film of LuB$_2$ on GaN(0001) by ML-r2SCAN with HSE06 band edges (remark: this method failed a lab check) -> electron Schottky barrier 0.94 eV